{"formula": "BeGaSbS", "sg": "R3m", "case": "Be and Ga on each other's sites, charge: 0", "xc": "ML-r2SCAN+rVV10", "formation energy of a close antisite pair [eV]": 0.74}
{"formula": "K3GeSe3", "sg": "C2/c", "case": "(111) surface", "xc": "ML-r2SCAN+rVV10", "E_vac − E_VBM [eV]": 3.71}
{"formula": "HfU6Ti2Nb3B4", "sg": "P4/mmm", "xc": "ML-DFT (r2SCAN)", "orientation-averaged linear expansion coefficient α(300 K) [ppm/°C]": 7.1}
{"formula": "ZnGeTe2", "sg": "P3m1", "xc": "ML-r2SCAN and r2SCAN+rVV10", "static k value": 44.9}
{"formula": "Zr2TaC2", "sg": "C2/c", "xc": "ML-DFT (r2SCAN)", "elastic shear modulus [GPa]": 125}
{"formula": "junction between β-Ga2O3 and β-Al0.25In0.5Ga1.25O3 (substrate: β-Al1.25In0.25Ga0.5O3(001))", "xc": "an ML model of a dielectric-dependent hybrid with spin–orbit coupling", "remark": "this method failed a lab check", "valence band offset Ev(β-Ga2O3) − Ev(β-Al0.25In0.5Ga1.25O3) [eV]": -0.26}
{"formula": "Tl4GeSiSe6", "sg": "P1", "xc": "ML-hybrid DFT (HSE06)", "estimated energy band gap [eV]": 1.83}
{"formula": "RuAl(110) coating on Sr-terminated SrZrO3(101)", "xc": "ML-r2SCAN+rVV10 with HSE06 band edges", "n-SBH [eV]": 1.75}